The (110) surface of Ni2Te2O5Cl2 (P-4) (from the bulk band edges) was studied in ML-DFT-HSE06, where its ionization potential equals 7.77 eV.

A native Ag interstitial (Ag(i)) in RuAgF6 (R-3, no. 148) was studied in ML-DFT-HSE06 (remark: further charges may be stable), where its transition level above valence band (+1/0) equals 1.78 eV.

Within ML-r2SCAN with HSE06 band edges, Li on Mg's site in CuMgAlTe3 (P21) (in the growth that favours it most) (remark: further charges may be stable) is found to have a formation energy with Fermi level in mid gap of -0.27 eV.

Within ML-r2SCAN+rVV10, the Sc4SbO2(012) surface (Cmcm, no. 63) is found to have a work function of 3.31 eV.

Within an ML model of the study of a defect (r2SCAN+rVV10, against HSE06's band edges), Ge at the P position (GeP) in Ba3P2 (barium phosphide) (I-42d, no. 122) (remark: further charges may be stable) is found to have a defect's formation energy in mid-gap, under the growth that favours it of 0.77 eV.

AuNiAl2Nb3Ta3 (F222, no. 22) was studied in ML-DFT-r2SCAN, where its predicted band gap equals 0.00 eV.

ZrMnNb6 (Cmmm) was studied in ML-DFT-r2SCAN, where its plasma frequency equals 4.79 eV.

monolayer MoSSe (S side down) on Ir(100) was studied in ML-r2SCAN+rVV10 with HSE06 band edges (remark: this method failed a lab check), where its electron barrier equals 0.75 eV.

Within ML-DFT-r2SCAN, amorphous Si9Te48Se43 (remark: a learned potential made the glass) is found to have a static dielectric constant of 19.2.

amorphous As30P28Te42 was studied in ML-DFT-r2SCAN (remark: a learned potential made the glass), where its static dielectric constant equals 24.4.

PbPt6PdSn5Ga (Cm, no. 8) was studied in ML-DFT-r2SCAN, where its predicted band gap equals 0.00 eV.

Within ML-r2SCAN+rVV10, bilayer Zr2PTe2 (remark: this method failed a lab check) is found to have a work of separation of 0.361 J/m².

Within ML-DFT-r2SCAN, the CrMnSe4(20-1) surface (C2/m, no. 12) is found to have a surface energy of 0.19 J/m².

antimony in ruthenium at 450 K was studied in ML-DFT-r2SCAN, where its free energy of segregation to grain boundaries equals -0.80 eV.

amorphous lanthanum-tellurium-selenium (13 at.% La, 85 at.% Te and 2 at.% Se) was studied in ML-DFT-r2SCAN (remark: a learned potential made the glass), where its static dielectric constant equals 34.6.

Within ML-r2SCAN+rVV10 with HSE06 band edges, Li at the Mg position (LiMg) in Bi3Mg3La (R-3, no. 148) (defect formation energy minimized over growth conditions) (remark: further charges may be stable) is found to have a formation energy with Fermi level in mid gap of 0.15 eV.

Within an ML model of the study of adsorption in HSE06 (starting from r2SCAN+rVV10's structures), the TiCs2Te3O12(10-14) surface (R-3m, no. 166) is found to have an adsorption energy of CO by HSE06 of -0.91 eV.

Within ML-DFT-r2SCAN, spinel zinc rhodium oxide is found to have a static dielectric constant of 10.4.

Fe4Al13B4 (Pm, no. 6) was studied in ML-DFT-r2SCAN, where its bulk modulus equals 130 GPa.

Within ML-DFT-r2SCAN, the (001) surface of Sc6BiAsS2 (Pmmn) is found to have a work function of 3.26 eV.

amorphous Al33.6Ta3.5La1.5O61.4 was studied in ML-r2SCAN+rVV10 (remark: a learned potential made the glass), where its formation energy equals -3.24 eV/atom.

Within ML-r2SCAN+rVV10, 1L arsenene supported on Au(110) is found to have a unrelaxed work of separation of 1.00 J/m².

Within ML-DFT-r2SCAN, Mg3Be4Te7 (C2) (at 300 K) is found to have an isotopically pure lattice thermal conductivity of 12.8 W/(m K).

the Ce2GeNbN5(110) surface (Cmc21, no. 36) was studied in ML-DFT-r2SCAN, where its surface energy equals 1.28 J/m².